Surrogate-model predictions

Task: estimate the estimated r²SCAN+rVV10 result for a film of Ir3Ge7(110) (Im-3m) on strontium(0001) (P6_3/mmc).
Answer: work of separation 2.26 J/m²

Task: estimate the estimated r²SCAN+rVV10 result for a film of SmRh(111) (Pm-3m) on palladium ditelluride (0001) (P-3m1).
Answer: work of separation 2.26 J/m²

Task: estimate the estimated r²SCAN+rVV10 result for P63/mmc Ti3Al(0001) on Fm-3m Ni(111).
Answer: work of separation 5.07 J/m²

Q: What does estimated r²SCAN+rVV10 give for Mg-terminated potassium magnesium fluoride (001) covered by gallium(010) (remark: this method failed a lab check: a work of adhesion's change between two substrates)?
A: The work of separation is 0.3 J/m².

Q: What does estimated r²SCAN+rVV10 give for a film of calcium(110) (Fm-3m) on RbLaSe2(10-14) (R-3m) (remark: this method failed a lab check: work of separation)?
A: The work of separation is 0.55 J/m².

Task: estimate the estimated r²SCAN+rVV10 result for a film of CaAg(001) (Cmcm) on cobalt monosilicide (100) (P2_13).
Answer: work of separation 2.17 J/m²

Task: estimate the estimated r²SCAN+rVV10 result for a film of lead titanate (100) (Pm-3m) on Sr2ZnN2(110) (I4/mmm).
Answer: work of separation 1.63 J/m²

Task: estimate the estimated r²SCAN+rVV10 result for a film of palladium monogermanide (111) (Pnma) on RbSmO2(10-11) (R-3m) (remark: this method failed a lab check: work of separation).
Answer: work of separation 0.98 J/m²

Q: What does estimated r²SCAN+rVV10 give for a film of Ta6S(001) (C2/c) on gold(110) (Fm-3m)?
A: The work of separation is 4.48 J/m².

Task: estimate the estimated r²SCAN+rVV10 result for Cmcm NbB(010) on R-3m CuAlO2(01-12) (remark: this method failed a lab check: work of separation).
Answer: work of separation 1.87 J/m²

Task: estimate the estimated r²SCAN+rVV10 result for a film of beryllium sulfide (110) (F-43m) on zinc orthostannate (010) (Imma) [spinel (110)].
Answer: work of separation 1.67 J/m²

Task: estimate the estimated r²SCAN+rVV10 result for a film of SrNb4O6(001) (P4/mmm) on silver sulfate (001) (Fddd) (remark: this method failed a lab check: work of separation).
Answer: work of separation 1.4 J/m²

Task: estimate the estimated r²SCAN+rVV10 result for a film of YGe3(001) (Cmcm) on sodium lutetium sulfide (0001) (R-3m) (remark: this method failed a lab check: work of separation).
Answer: work of separation 0.81 J/m²

Task: estimate the estimated r²SCAN+rVV10 result for Cmc21 Zn2PN3(100) on I41/amd TiO2(101).
Answer: work of separation 0.71 J/m²

Q: What does estimated r²SCAN+rVV10 give for a film of potassium bromide (100) (Fm-3m) on calcium fluoride (111) (Fm-3m)?
A: The work of separation is 0.24 J/m².

Task: estimate the estimated r²SCAN+rVV10 result for a film of Nb5N6(10-10) (P6_3/mcm) on BaAg5(11-21) (P6/mmm).
Answer: work of separation 2.1 J/m²

Task: estimate the estimated r²SCAN+rVV10 result for a film of ZrRh3(100) (Pm-3m) on potassium telluride (110) (Fm-3m) (remark: this method failed a lab check: work of separation).
Answer: work of separation 1.29 J/m²

Task: estimate the estimated r²SCAN+rVV10 result for Cmcm ZrSi(010) on Fd-3m LuIr2(100).
Answer: work of separation 4.33 J/m²

Task: estimate the estimated r²SCAN+rVV10 result for a film of scandium dodecaboride (100) (Fm-3m) on barium hexafluorotitanate (10-10) (R-3m) (remark: this method failed a lab check: work of separation).
Answer: work of separation 0.72 J/m²

Q: What does estimated r²SCAN+rVV10 give for a film of diiron boride (001) (I4/mcm) on molybdenum digermanide (101) (Pnma)?
A: The work of separation is 3.75 J/m².

Q: What does estimated r²SCAN+rVV10 give for a film of NaInSe2(10-14) (R-3m) on magnesium orthogermanate (110) (Fd-3m)?
A: The work of separation is 1.09 J/m².

Q: What does estimated r²SCAN+rVV10 give for a film of ditantalum nitride (0001) (P-31m) on lanthanum dihydride (111) (Fm-3m)?
A: The work of separation is 2.4 J/m².

Q: What does estimated r²SCAN+rVV10 give for a film of LaCu2(0001) (P6/mmm) on platinum(111) (Fm-3m)?
A: The work of separation is 4.04 J/m².

Task: estimate the estimated r²SCAN+rVV10 result for a film of aluminum diboride (10-11) (P6/mmm) on silica(101) (I-42d) (remark: this method failed a lab check: work of separation).
Answer: work of separation 2.02 J/m²

Task: estimate the estimated r²SCAN+rVV10 result for a film of triiron aluminide (111) (Fm-3m) on titanium silicon carbide (0001) (P6_3/mmc).
Answer: work of separation 4.76 J/m²

Q: What does estimated r²SCAN+rVV10 give for a film of nickel diantimonide (010) (Pnnm) on holmium monosulfide (100) (Fm-3m)?
A: The work of separation is 1.17 J/m².

Q: What does estimated r²SCAN+rVV10 give for lithium tantalate (11−20) covered by cobalt aluminide (110) (remark: this method failed a lab check: a work of adhesion's change between two substrates)?
A: The work of separation is 1.39 J/m².

Q: What does estimated r²SCAN+rVV10 give for a film of yttrium fluorosulfide (10-10) (P6_3/mmc) on lithium fluoride (100) (Fm-3m)?
A: The work of separation is 0.23 J/m².

Q: What does estimated r²SCAN+rVV10 give for a film of holmium monosulfide (100) (Fm-3m) on CZTS(100) (I-4) (remark: this method failed a lab check: work of separation)?
A: The work of separation is 1.27 J/m².

Task: estimate the estimated r²SCAN+rVV10 result for a film of vanadium monoboride (010) (Cmcm) on Y3Ge5(001) (Fdd2).
Answer: work of separation 4.8 J/m²

Q: What does estimated r²SCAN+rVV10 give for a film of indium(101) (I4/mmm) on PrMg(110) (Pm-3m)?
A: The work of separation is 1.73 J/m².

Q: What does estimated r²SCAN+rVV10 give for a film of tantalum diboride (10-12) (P6/mmm) on beryllium sulfide (100) (F-43m) (remark: this method failed a lab check: work of separation)?
A: The work of separation is 1.9 J/m².